Machine-learning estimates for materials that may not exist (not calculations).

[ML-DFT-r2SCAN] Ga2 O6 Sc1 Y1 (Pmc21): net magnetic moment μ = 0.00 Bohr magnetons per atom
[ML-DFT-r2SCAN] Ca1 O5 W2 (P3m1): net magnetic moment μ = 0.00 Bohr magnetons per atom
[ML-DFT-r2SCAN] Ir1 Lu7 O24 Y8 (P-1): net magnetic moment μ = 0.00 Bohr magnetons per atom
[ML-DFT-PBEsol] C2 Ta1 U1 (R-3m): net magnetic moment μ = 0.00 Bohr magnetons per atom